Machine-learning estimates, not calculations

formula; functional; remark; work per unit area to separate the interface into two free surfaces [J/m2]
I4/mcm TiSb2(101) on P42/mnm TiO2(110); ML-predicted r2SCAN+rVV10; this method failed a lab check: work of separation; 0.9
SiTe₂(101̄0) [P3̄m1]/GaSe(0001) [P6̄m2] junction; ML-predicted r2SCAN+rVV10; this method failed a lab check: work of separation; 0.2